C12H15ClO3 (space group P21) | ML-r2SCAN+rVV10 | density of states effective mass for electrons 8 mₑ
TbGa2 (space group P6/mmm) | ML-r2SCAN | maximum ρλ over the transport axes 18 ×10⁻¹⁶ Ω m²
triclinic C6H8N2O2S (space group P-1), at 300 K | ML-r2SCAN+U | upper cut-off frequency enclosing 90% of the integrated spectral thermal conductivity κ(ω) 158 cm^-1
Zn2Pt3Ag (space group P4/mmm) | ML-r2SCAN | avg. Im ε_inter for λ from 800 to 2500 nm 17
monoclinic Mo2Cr2La2CaO12 (space group C2) | ML-r2SCAN+U | ρ 6.0 g/cm³
Ba2InYS5 (space group Cmc21), at 300 K | ML-r2SCAN+rVV10 | coherence contribution to lattice thermal conductivity in percent 6
rhombohedral Mo2Nb3Sr2Si2N10 (space group R3m) | ML-r2SCAN | average volume per atom 12 A^3/atom
orthorhombic NpRa2O3N (space group Immm) | ML-r2SCAN | ρ 9 g/cm³
hexagonal ScHfN2 (space group P63/mmc) | ML-r2SCAN | imaginary part of the dielectric constant due to interband transitions at 0.75 eV 4.6
tetragonal Sn3In4AgSr2 (space group P-4m2) | ML-r2SCAN | cohesive energy 2.9 eV per atom
Rb2Hg2PdCl8 (space group C2/m) | ML-r2SCAN+rVV10 | mdh* 10 mₑ
trigonal Bi2LuRb3O6 (space group P-3m1) | ML-r2SCAN shifted to the HSE06 gap | estimated offset of the absorption onset above the band gap 0.23 eV